Values estimated by a neural network for materials that may not exist.

ML-hybrid DFT (HSE06) run on orthorhombic BaMoN2 (Pbcm) finished: estimated band-gap energy = 0.11 eV
ML-hybrid DFT (HSE06) run on orthorhombic Ga3AsSe3 (Pmm2) finished: estimated band-gap energy = 1.31 eV
ML-hybrid DFT (HSE06) run on orthorhombic SrMo2O4 (Pnma) finished: estimated band-gap energy = 2.73 eV
ML-GW (G₀W₀@r2SCAN) run on trigonal LaPbSbO6 (P312) finished: estimated band-gap energy = 4.08 eV
ML-evGW0 run on trigonal ZnZrAs2 (P3m1) finished: estimated band-gap energy = 0.66 eV
ML-hybrid DFT (HSE06) run on hexagonal Mg2Sc4InTe6S2N (P63mc) finished: estimated band-gap energy = 1.01 eV
ML-hybrid DFT (HSE06) run on orthorhombic CsTi2Cl7 (Cmmm) finished: estimated band-gap energy = 2.57 eV
ML-hybrid DFT (HSE06) run on tetragonal Ra2NbVO6 (I4/mmm) finished: estimated band-gap energy = 2.19 eV
ML-hybrid DFT (HSE06) run on triclinic LiCu5Ge4 (P-1) finished: estimated band-gap energy = 0.00 eV
ML-hybrid DFT (HSE06) run on monoclinic K2SrUTe4 (P2/m) finished: estimated band-gap energy = 1.71 eV
ML-DD-r2SCANH run on monoclinic niobium dioxide fluoride (Cc) finished: estimated band-gap energy = 4.81 eV
ML-hybrid DFT (HSE06) run on monoclinic YSnCl5 (P21) finished: estimated band-gap energy = 4.25 eV
ML-GW (G₀W₀@HSE06) run on orthorhombic ZnGaSiSb3 (Imm2) finished: estimated band-gap energy = 0.59 eV
ML-GW (G₀W₀@r2SCAN) run on monoclinic Be5CO5 (Cm) finished: estimated band-gap energy = 4.07 eV
ML-G0W0 with spin-orbit coupling run on triclinic V2Zn4SnMo6O22 (P1) finished: estimated band-gap energy = 1.93 eV
ML-hybrid DFT (HSE06) run on cubic hafnium carbodiimide (Pn-3m) finished: estimated band-gap energy = 4.11 eV